Estimates for ideal, clean interfaces

According to surrogate r²SCAN+rVV10, the P-6m2 WC(11-20)/Pm-3n Mo3Si(100) interface has a work of interfacial separation of 5.7 J/m². At the surrogate r²SCAN+rVV10 level, Fm-3m Ni(111) on P63/mcm Y5Ge3(0001) shows a work of interfacial separation of 3 J/m².